Machine-learning estimates, not calculations

1. 4H-SiC, nitrogen–scandium defect pair (N_i–Sc_Si): ML-HSE06 (remark: shallow levels aren't counted) (0/+) defect level above the top of the valence band 0.62 eV